## Ba8La3HfTa4O24 (Pm-3m), neutral O vacancy, O-rich
ML-DFT-r2SCAN results
E_form: 6.66 eV

## orthorhombic Au₄Cu₄Ba₃ (Immm), neutral V(Ba), at the Ba-rich extreme
ML-DFT-r2SCAN results
E_form: 2.83 eV